# Predictions of a model fitted to DFT (not first-principles results)

With ML-r2SCAN+U, we obtain for triclinic FeLiGeO<sub>3</sub> in P1, No. 1 a mean electron mass of 2.72 electron masses. With ML-r2SCAN, we obtain for the (1 0 1) surface of tetragonal Ga<sub>2</sub>La<sub>2</sub>GeSeO<sub>10</sub> in I4<sub>1</sub>/a, No. 88 (from the bulk band edges) an ionization potential of 6.09 eV. With ML-r2SCAN+rVV10, we obtain for PbY5H4 in Immm a bulk modulus of 65 GPa. With ML-r2SCAN, we obtain for tetragonal YNa<sub>2</sub>SbO in P4mm, No. 99 (remark: without LO-TO splitting) a top optical phonon of 427 cm⁻¹.